# ML estimates (not first-principles results)

Cu(111) on B-ended AlB2(0001) (aluminium diboride structure)
functional: ML-r2SCAN+rVV10
remark: this method failed a lab check
work of separation W_sep: 3.3 J m-2

Ta(110)/V-terminated SrVO₃(001) interface
functional: ML-r2SCAN+rVV10
remark: this method failed a lab check
work of separation W_sep: 3.9 J m-2

CoAl(110) on NaCl(001) (rock salt structure)
functional: ML-r2SCAN+rVV10
remark: this method failed a lab check
work of separation W_sep: 0.3 J m-2

Au(001)/ZnWO₄(010) interface
functional: ML-r2SCAN+rVV10
remark: this method failed a lab check
work of separation W_sep: 0.6 J m-2

TiAl(101)/B-terminated MgB₂(10−14) interface
functional: ML-r2SCAN+rVV10
remark: this method failed a lab check
work of separation W_sep: 3.0 J m-2

Au(111)/NaF(001) interface
functional: ML-r2SCAN+rVV10
remark: this method failed a lab check
work of separation W_sep: 0.4 J m-2

TiAl(101)/C-terminated W₂C(110) interface
functional: ML-r2SCAN+rVV10
remark: this method failed a lab check
work of separation W_sep: 3.8 J m-2

Co(0001)/VSi₂(11−21) interface
functional: ML-r2SCAN+rVV10
remark: this method failed a lab check
work of separation W_sep: 4.0 J m-2

Ti(0001)/BaF₂(111) interface
functional: ML-r2SCAN+rVV10
remark: this method failed a lab check
work of separation W_sep: 1.0 J m-2

Pd(001) on ZnTiO3(10−14) (ilmenite structure)
functional: ML-r2SCAN+rVV10
remark: this method failed a lab check
work of separation W_sep: 1.3 J m-2

Tl(0001)/Ti-terminated Ti₂AlN(0001) interface
functional: ML-r2SCAN+rVV10
remark: this method failed a lab check
work of separation W_sep: 2.4 J m-2

TiAl(101) on TiSi(001) (FeB structure)
functional: ML-r2SCAN+rVV10
remark: this method failed a lab check
work of separation W_sep: 3.1 J m-2

Rh(111)/Ti-terminated Ti₂SC(0001) interface
functional: ML-r2SCAN+rVV10
remark: this method failed a lab check
work of separation W_sep: 5.8 J m-2

Au(111)/ZrN(001) interface
functional: ML-r2SCAN+rVV10
remark: this method failed a lab check
work of separation W_sep: 2.4 J m-2

Ag(111)/rutile-structured SiO₂(100) interface
functional: ML-r2SCAN+rVV10
remark: this method failed a lab check
work of separation W_sep: 0.4 J m-2

V(110)/BeAl₂O₄(101) interface
functional: ML-r2SCAN+rVV10
remark: this method failed a lab check
work of separation W_sep: 2.2 J m-2

Na(110) on Al2SiO5(001) (andalusite structure)
functional: ML-r2SCAN+rVV10
remark: this method failed a lab check
work of separation W_sep: 1.0 J m-2

Mo(110)/zinc blende-structured SiC(110) interface
functional: ML-r2SCAN+rVV10
remark: this method failed a lab check
work of separation W_sep: 4.1 J m-2

Ga(010)/SrMoO₄(112) interface
functional: ML-r2SCAN+rVV10
remark: this method failed a lab check
work of separation W_sep: 0.6 J m-2

Ta(110)/V₂C(110) interface
functional: ML-r2SCAN+rVV10
remark: this method failed a lab check
work of separation W_sep: 4.7 J m-2

Na(110) on TiO2(100) (rutile structure)
functional: ML-r2SCAN+rVV10
remark: this method failed a lab check
work of separation W_sep: 1.1 J m-2

Os(0001) on TiO2(101) (anatase structure)
functional: ML-r2SCAN+rVV10
remark: this method failed a lab check
work of separation W_sep: 1.2 J m-2

TiN(001) on Pt-ended PtCoO2(0001) (delafossite structure)
functional: ML-r2SCAN+rVV10
remark: this method failed a lab check
work of separation W_sep: 4.1 J m-2

Pt₃Sn(111)/baddeleyite-structured HfO₂(111) interface
functional: ML-r2SCAN+rVV10
remark: this method failed a lab check
work of separation W_sep: 1.0 J m-2